Estimated by a model fitted to DFT

Calculations on Imm2 Cu2SnTe3(010) on Fm-3m Al(110) with ML-r2SCAN+rVV10 yield a work of separation of 0.96 J/m².